Within ML-r²SCAN+U and HSE06, Ga2NiAsO6 in C2/c is found to have a refr. index of 2.1. Within ML-HSE, BaCaInSbO6 in F-43m is found to have a refr. index of 2.0. Within ML-r²SCAN+U and HSE06, CaLaFeInO6 in Pc is found to have a refr. index of 2.4. K2CrO4 in Cmcm was studied in ML-HSE, where its refr. index equals 1.61. Within ML-r²SCAN and PBEsol+U, TlMnAs3S6 in P31c is found to have a refr. index of 2.7. Within ML-HSE06, on the structure from r²SCAN+rVV10, of the electrons alone, at long wavelengths, gallium(III) arsenate in P21/c is found to have a refr. index of 1.9. GaNbO4 in C2/m was studied in ML-r²SCANh, of the electrons alone, at long wavelengths, where its refr. index equals 2.0. double perovskite LiLa2ReO6 was studied in ML-r²SCAN, of the electrons alone, at long wavelengths, where its refr. index equals 2.4. Within ML-HSE, SrAlH5 in Pnma is found to have a refr. index of 2.0. Within ML-r²SCAN and r²SCAN+rVV10, SH2 in Fdd2 is found to have a refr. index of 1.66. Within ML-HSE, sodium beryllium phosphate in I-4 is found to have a refr. index of 1.51. C16H13NO6W in P-1 was studied in ML-HSE06, of the electrons alone, at long wavelengths, where its refr. index equals 1.8. Within ML-HSE06, on the structure from r²SCAN+U, of the electrons alone, at long wavelengths, NiCeO3 in R3c is found to have a refr. index of 2.4. Within ML-HSE, LiMgAlF6 in P321 is found to have a refr. index of 1.39. Within ML-r²SCAN, K2CdSiO4 in Pmn21 is found to have a refr. index of 1.7. Within ML-r²SCAN and r²SCAN+rVV10, ZnAl4O7 in Pmn21 is found to have a refr. index of 1.60. Li4CoNi3(PO4)4 in Pm was studied in ML-HSE06, on the structure from r²SCAN+U, of the electrons alone, at long wavelengths, where its refr. index equals 1.7. Within ML-r²SCAN+U+rVV10 and HSE06, Mo(AsF3)2(AsF6)2 in P3m1 is found to have a refr. index of 1.50. AgMgInF6 in P-31c was studied in ML-HSE, where its refr. index equals 1.47. Within ML-HSE, Pr2ScNbO7 in Imma is found to have a refr. index of 2.1. La2WO6 in Aea2 was studied in ML-r²SCAN, of the electrons alone, at long wavelengths, where its refr. index equals 2.1. Na2NiScF7 in Pnma was studied in ML-HSE, where its refr. index equals 1.45. Mo3Si2O13 in Cmcm was studied in ML-r²SCAN+U, of the electrons alone, at long wavelengths, where its refr. index equals 2.0. Within ML-r²SCAN+U and HSE06, K2Tl6V3Zn4Cl4F19 in P-1 is found to have a refr. index of 1.7.